Machine-learning estimates, not calculations

diamond, Sn on C's site next to interstitial F by ML-estimated HSE06 (remark: shallow levels aren't counted) -> thermodynamic charge transition level (0/-1) from the valence band 1 eV
rock-salt MgO, nearest-neighbor pair of sulfur on the oxygen site and substitutional copper on the magnesium sublattice by ML-estimated HSE06 (remark: shallow levels aren't counted) -> transition level above valence band (+3/+1) 0.39 eV
bixbyite In2O3 (Ia-3), Cu on In's site next to a vacancy of In by ML-HSE06 (remark: shallow levels aren't counted) -> transition level for -1/-2 relative to the VBM 2.16 eV
monoclinic HfO2, N at a site normally held by O immediately neighbouring the I-on-O substitution by surrogate HSE06 (remark: shallow levels aren't counted) -> energy of the +7/+6 transition above the valence band top 0.17 eV